Cu4Sc in #87 by ML-r2SCAN meta-GGA => ΔEf -0.12 eV/atom
LiMn3CdO4F4 in P-4 by ML-r²SCAN+U => ΔEf -2.34 eV/atom